Surrogate-model predictions

ML-estimated r²SCAN+rVV10 run on CrB-type YSi(111)–Zr(0001) interface (remark: this method has passed no lab check, and failed one on pairs that react) finished: W_sep = 2.71 J m-2
ML-estimated r²SCAN+rVV10 run on BiSe2(100) [C2/m]/CsCl(100) [Pm-3m] stack finished: W_sep = 0.3 J m-2
ML-estimated r²SCAN+rVV10 run on YIr2(100) [Fd-3m]/LaS(100) [Fm-3m] stack finished: W_sep = 2.04 J m-2
ML-estimated r²SCAN+rVV10 run on P63/mcm Hf5Si3(10-10) on Fm-3m YP(100) finished: W_sep = 2.35 J m-2
ML-estimated r²SCAN+rVV10 run on NbO(100) [Pm-3m]/PbS(111) [Fm-3m] stack (remark: this method failed a lab check: work of separation) finished: W_sep = 1.47 J m-2
ML-estimated r²SCAN+rVV10 run on Cr(110) [Im-3m]/TaMoN(001) [P4/nmm] stack finished: W_sep = 2.83 J m-2
ML-estimated r²SCAN+rVV10 run on P213 PtAl(100) on I-42d ZnSiAs2(100) (remark: this method failed a lab check: work of separation) finished: W_sep = 1.46 J m-2
ML-estimated r²SCAN+rVV10 run on fluorite-type CdF2(110)–Sb(0001) interface (remark: this method failed a lab check: a work of adhesion's change between two substrates) finished: W_sep = 0.54 J m-2
ML-estimated r²SCAN+rVV10 run on Rh(111) [Fm-3m]/Bi2Ru2O7(111) [Fd-3m] stack finished: W_sep = 2.54 J m-2
ML-estimated r²SCAN+rVV10 run on Ru(0001) [P6_3/mmc]/BiOI(001) [P4/nmm] stack (remark: this method failed a lab check: work of separation) finished: W_sep = 0.76 J m-2
ML-estimated r²SCAN+rVV10 run on Ta2AlC(0001) [P6_3/mmc]/LaCuO2(11-20) [R-3m] stack (remark: this method failed a lab check: work of separation) finished: W_sep = 1.71 J m-2
ML-estimated r²SCAN+rVV10 run on PdS(110) [P4_2/m]/GaN(110) [F-43m] stack finished: W_sep = 0.99 J m-2
ML-estimated r²SCAN+rVV10 run on PtSe2(0001) [P-3m1]/Rb2O(111) [Fm-3m] stack (remark: this method failed a lab check: work of separation) finished: W_sep = 0.48 J m-2
ML-estimated r²SCAN+rVV10 run on HfZrO4(001) [P2_1] [ferroelectric hafnia (100)]/Sr3BiN(100) [Pm-3m] stack finished: W_sep = 2.02 J m-2
ML-estimated r²SCAN+rVV10 run on TaP(001) [I4_1md]/Hf(0001) [P6_3/mmc] stack finished: W_sep = 4.88 J m-2
ML-estimated r²SCAN+rVV10 run on Fe4N(100) [Pm-3m]/Ta5N6(0001) [P6_3/mcm] stack finished: W_sep = 2.84 J m-2
ML-estimated r²SCAN+rVV10 run on ScPt(110) [Pm-3m]/FeRh(111) [Pm-3m] stack finished: W_sep = 3.02 J m-2
ML-estimated r²SCAN+rVV10 run on MgF2(100) [P4_2/mnm]/Ag2GeO3(011) [P2_12_12_1] stack finished: W_sep = 0.85 J m-2
ML-estimated r²SCAN+rVV10 run on WSe2(0001) [P6_3/mmc]/BeS(111)B [F-43m] stack finished: W_sep = 0.51 J m-2
ML-estimated r²SCAN+rVV10 run on NbN(100) [Fm-3m]/SrCuAs(0001) [P6_3/mmc] stack (remark: this method failed a lab check: work of separation) finished: W_sep = 0.74 J m-2
ML-estimated r²SCAN+rVV10 run on Cr3Si(111) [Pm-3n]/GaN(100) [F-43m] stack (remark: this method failed a lab check: work of separation) finished: W_sep = 4.7 J m-2
ML-estimated r²SCAN+rVV10 run on ZnGeAs2(101) [I-42d]/SrZrO3(110) [Pm-3m] stack finished: W_sep = 0.83 J m-2
ML-estimated r²SCAN+rVV10 run on Cmcm Zr3AlN(001) on P63/mmc AuSn(0001) finished: W_sep = 2.96 J m-2
ML-estimated r²SCAN+rVV10 run on Fe2P-type Pd2Si(11−21)–Mg(0001) interface (remark: this method has passed no lab check, and failed one on pairs that react) finished: W_sep = 2.28 J m-2
ML-estimated r²SCAN+rVV10 run on Ir3Si4(100) [Pnma]/LiPb(10-11) [R-3m] stack finished: W_sep = 1.99 J m-2
ML-estimated r²SCAN+rVV10 run on HfO2(10-1) [P2_1/c]/TiS3(001) [P2_1/m] stack finished: W_sep = 0.54 J m-2
ML-estimated r²SCAN+rVV10 run on Re(10-11) [P6_3/mmc]/ZnPdF6(0001) [R-3] stack (remark: this method failed a lab check: work of separation) finished: W_sep = 4.11 J m-2
ML-estimated r²SCAN+rVV10 run on P63/mmc Hf(0001) on P6/mmm VB2(10-11) finished: W_sep = 4.96 J m-2
ML-estimated r²SCAN+rVV10 run on AlInAs2(001) [P-4m2] [zincblende (100)]/ScNiSb(110) [F-43m] stack finished: W_sep = 1.12 J m-2
ML-estimated r²SCAN+rVV10 run on Fm-3m NdS(100) on F-43m GaAs(100) (remark: this method failed a lab check: work of separation) finished: W_sep = 1.36 J m-2
ML-estimated r²SCAN+rVV10 run on F-43m ZnTe(110) on I-42d CuAlSe2(101) finished: W_sep = 0.54 J m-2
ML-estimated r²SCAN+rVV10 run on P4mm BaTiO3(110) on Pnma Sb2Se3(100) finished: W_sep = 0.46 J m-2